Y3Ir7Mo2 [R-3m]
functional: ML-r²SCAN
energy of cohesion: 6.80 eV per atom

CaCu11As [C2/m]
functional: ML-r²SCAN
lowest bulk plasmon energy: 11.9 eV